To the reader: each result here is what a machine-learned model estimates the named functional would give, not a calculation or measurement. Some random noise has been added.

With the ML-estimated r2SCAN functional, the segregation energy per dopant atom for Ca5Ge3 on Si(001) with an extra Pd atom between lattice sites at the interface (remark: an idealized interface) works out to about -1.34 eV.
Note that the ML-estimated r2SCAN dopant segregation energy (best interface site relative to the semiconductor interior, negative if the interface is preferred) for interstitial S where NiB meets Si(110) (remark: an idealized interface) is about -3.6 eV.
The ML-estimated r2SCAN number for the minimum segregation energy (interface minus semiconductor interior, at the most favourable site) of one Pt atom in an interstitial position at the V (bcc)/Ge(001) interface (remark: an idealized interface) is about -3.0 eV.
Applied to Al at an interstitial site at the interface that Ge(110) forms with VGe2 (remark: an idealized interface), ML-estimated r2SCAN gives the best-site segregation energy as -2.9 eV.
The interfacial dopant segregation energy for a single Ti interstitial at the Si(001) face beneath a layer of YNi (relaxed from COD 2106095) (remark: an idealized interface), according to ML-estimated r2SCAN, is about -2.00 eV.
Evaluating the interfacial segregation energy (energy at the preferred interface site, taking the semiconductor interior as zero) for the S_Ge substitutional defect at the boundary between Ge(001) and a film of Ir (remark: an idealized interface) with ML-estimated r2SCAN gives -2.69 eV.
The segregation energy (minimum dopant energy over interface sites minus its energy within the semiconductor) obtained with ML-estimated r2SCAN for a single O interstitial at the interface between Ni3Ge and Si(111) (remark: an idealized interface) is -0.03 eV.
